Estimates for ideal, clean interfaces

Cmcm ScSi(010)/I4/mmm Pt2Si(100) junction by ML-predicted r²SCAN+rVV10 => work of separation 3.19 J/m²
P-3m1 TiSe2(0001)/C2/m TaSb2(10-1) junction by ML-predicted r²SCAN+rVV10 => work of separation 0.37 J/m²
R32 Ni3Se2(10-11)/Fm-3m Co2MnSi(110) junction by ML-predicted r²SCAN+rVV10 => work of separation 2.04 J/m²
I4/mcm CoSn2(100)/Fddd TiSi2(010) junction by ML-predicted r²SCAN+rVV10 => work of separation 2.23 J/m²
CuPd(110) on Sr-ended SrHfO3(101) (orthorhombic perovskite structure) by ML-predicted r²SCAN+rVV10 (remark: this method failed a lab check: a work of adhesion's change between two substrates) => work of separation 1.43 J/m²
Ia-3 AgSbF6(110) on P213 RuSi(110) by ML-predicted r²SCAN+rVV10 => work of separation 1.16 J/m²
P21/m TaS3(10-2)/P63/mmc MnTe(10-10) junction by ML-predicted r²SCAN+rVV10 (remark: this method failed a lab check: work of separation) => work of separation 0.3 J/m²
Cmcm NiB(010)/P-3m1 Ti2O(0001) junction by ML-predicted r²SCAN+rVV10 => work of separation 4.55 J/m²
P63/mmc Ti(0001)/Pm-3m TlCl(110) junction by ML-predicted r²SCAN+rVV10 (remark: this method failed a lab check: work of separation) => work of separation 1.65 J/m²
Pm-3m TiRu(111) on Pm-3m HoTl(110) by ML-predicted r²SCAN+rVV10 => work of separation 3.47 J/m²
P63/mmc Ho(0001)/P-3m1 SrMg2Bi2(0001) junction by ML-predicted r²SCAN+rVV10 (remark: this method failed a lab check: work of separation) => work of separation 1.58 J/m²
Na(110) on ZnO(11−20) (wurtzite structure) by ML-predicted r²SCAN+rVV10 (remark: this method failed a lab check: a work of adhesion's change between two substrates) => work of separation 0.89 J/m²
Cmcm InI(010)/I-42m Cu2ZnGeSe4(101) junction by ML-predicted r²SCAN+rVV10 => work of separation 0.62 J/m²
Pm-3m TbZn(100)/P63/mmc Sr(10-10) junction by ML-predicted r²SCAN+rVV10 => work of separation 1.39 J/m²
P21/m HfS3(001) on P4mm BaTiO3(110) by ML-predicted r²SCAN+rVV10 => work of separation 0.33 J/m²
P6/mmm BaAg5(0001)/Cmcm BaPdS2(010) junction by ML-predicted r²SCAN+rVV10 (remark: this method failed a lab check: work of separation) => work of separation 1.12 J/m²